{"compound": "ZrSi2/Cd2SeTe (001) metal-semiconductor junction", "method": "ML-DFT-r2SCAN", "interfacial energy [J m⁻²]": -0.29}
{"compound": "PdAs2/BP (001) metal-semiconductor junction", "method": "ML-DFT-r2SCAN", "interfacial energy [J m⁻²]": 1.11}